Estimated by a model fitted to DFT

P63/mmc C(0001) on Pnma PbCl2(001) | ML-estimated r²SCAN+rVV10 (remark: this method failed a lab check: work of separation) | ideal work of separation (W_sep) 0.25 J m⁻²
film of cubic Nb3Al2C(110) on cubic Cs2SnCl6(110) | ML-estimated r²SCAN+rVV10 (remark: this method failed a lab check: work of separation) | ideal work of separation (W_sep) 1.33 J m⁻²
film of orthorhombic NbB(010) on tetragonal MoSi2(001) | ML-estimated r²SCAN+rVV10 | ideal work of separation (W_sep) 5.12 J m⁻²
film of rhombohedral SnSb2Te4(0001) on tetragonal CaMoO4(001) | ML-estimated r²SCAN+rVV10 | ideal work of separation (W_sep) 0.27 J m⁻²
P63/mmc Co(10-10) on P-62m Pd2Si(10-10) | ML-estimated r²SCAN+rVV10 | ideal work of separation (W_sep) 3.43 J m⁻²
Pd(111) deposited on diamond-structured C(110) | ML-estimated r²SCAN+rVV10 (remark: this method failed its lab check) | separation work 4.06 J m⁻²
film of cubic La(100) on cubic GaP(100) | ML-estimated r²SCAN+rVV10 (remark: this method failed a lab check: work of separation) | ideal work of separation (W_sep) 3.69 J m⁻²
film of tetragonal MoSi2(110) on cubic HfN(100) | ML-estimated r²SCAN+rVV10 | ideal work of separation (W_sep) 2.62 J m⁻²